Estimates for ideal, clean interfaces

compound; method; remark; work of interfacial separation [J/m²]
film of Pm3̄m NbO(110) on Pm3̄m SrMg(110); ML-predicted r²SCAN+rVV10; -; 1.62
film of F4̄3m InSb(100) on Fm3̄m K₂PtCl₆(100); ML-predicted r²SCAN+rVV10; -; 0.41
film of Pnma NiSi(011) on C2/m GaTe(201̄); ML-predicted r²SCAN+rVV10; this method failed a lab check: work of separation; 0.4
film of Fd3̄m ZnAl₂S₄(111) on R3̄m RbNdS₂(0001); ML-predicted r²SCAN+rVV10; -; 0.77